Formula  Symmetry  Method  Formation energy [eV atom⁻¹]
Co-Pd-Pt compound Co<sub>2</sub>PdPt  P4/nmm  ML-r2SCAN  -0.06
lithium niobium aluminum nitride (LiNb<sub>3</sub>Al<sub>6</sub>N<sub>12</sub>)  P6<sub>3</sub>/mcm  ML-r2SCAN  -1.15
strontium hafnium tin sulfide (SrHfSnS<sub>5</sub>)  Imma  ML-r2SCAN  -1.45
V-Ni-Sn-W compound VNiSn<sub>6</sub>W<sub>19</sub>  Cmce  ML-r2SCAN  0.14
BaCa<sub>6</sub>Si<sub>9</sub>Sn<sub>2</sub>Au<sub>12</sub>  P4/mmm  ML-r2SCAN  -0.58
Ag<sub>3</sub>SrSeS<sub>2</sub>  P-3m1  ML-r2SCAN  -0.71
lithium chromium oxide (Li<sub>2</sub>CrO<sub>4</sub>)  R-3  ML-r2SCAN  -2.14
Mg8Ti3TaGeO7N4  P63mc  ML-r2SCAN  -2.28